Surrogate-model predictions

We ran ML-predicted HSE06 on substitutional Br on the Te sublattice paired with a Cl_Te substitution in zinc-blende CdTe (F-43m) and found that its Fermi-level-dependent binding energy at the conduction band's bottom is 0.1 eV.
We ran ML-predicted HSE06 on Y on Ga's site next to interstitial N in β-Ga2O3 and found that its defect-pair binding energy for Y_Ga(0) + N_i(-1) → Y_Ga–N_i(-1) is 0.42 eV.
When one Li atom in place of a host Zr atom immediately neighbouring one Ta atom in place of a host Hf atom in Hf0.5Zr0.5O2 in hafnia's polar orthorhombic form, with Hf and Zr in alternate (001) planes is calculated with surrogate HSE06, the fixed-charge binding energy (q = +2) is 0.17 eV.
We ran estimated HSE06 on a complex of Be in place of one Si atom and substitutional Se on the O sublattice in α-quartz SiO2 (P3221) and found that its defect-pair binding energy for Be_Si(0) + Se_O(0) → Be_Si–Se_O(0) is 4.3 eV.